Estimates from a network trained on simulations for possibly hypothetical materials.

crystal	symmetry	system	functional	remark	(0/−) defect level above the top of the valence band [eV]
Cs2RbAg3Bi2	R-3m, #166	point defect C_Bi	ML-r2SCAN+rVV10 with HSE06 band edges	further charges may be stable	1.0
InAlN2	Pna21, #33	point defect v_In	ML-r2SCAN with HSE06 band edges	further charges may be stable	1.6
MgBeSn2As4	I-4	As vacancy	ML-DD-RSH-CAM	further charges may be stable	0.7
thorium(IV) nitride	P31c, #159	point defect v_N	ML-HSE06	further charges may be stable	2.6
CaPdP2O7	Imma	N on O's site	ML-HSE06	further charges may be stable	0.9
CaMgSi2O6	C2/c	C on O's site	ML-r2SCAN with HSE06 band edges	further charges may be stable	3.5
titanium oxydifluoride	P4bm, #100	point defect F_i	ML-DD-RSH-CAM	further charges may be stable	3.6
Hf3GeO8	P-43m	Al on Hf's site	ML-r2SCAN with HSE06 band edges	further charges may be stable	1.2
Ba2SrO3	Immm, #71	point defect C_O	ML-HSE06	further charges may be stable	2.8
RbBSe3	P21/c, #14	point defect N_Se	ML-r2SCAN+rVV10 with HSE06 band edges	further charges may be stable	0.9
CdZnSi2As4	I-4	As vacancy	ML-r2SCAN with HSE06 band edges	further charges may be stable	0.6
Co3NbS4	P-43m, #215	point defect Nb_Co	ML-r2SCAN with HSE06 band edges	further charges may be stable	1.9
Sb2AsRhO9	P21/m, #11	vanadium-for-Rh substitution	ML-r2SCAN with HSE06 band edges	further charges may be stable	2.3
Hf2N2Se	P63/mmc, #194	point defect Cr_Hf	ML-r2SCAN with HSE06 band edges	further charges may be stable	0.6
Ca2Si	Pnma	Ni on Ca's site	ML-DD-RSH-CAM	further charges may be stable	0.3
CuInSiS4	I4/m, #87	point defect Mg_Cu	ML-HSE06	further charges may be stable	2.4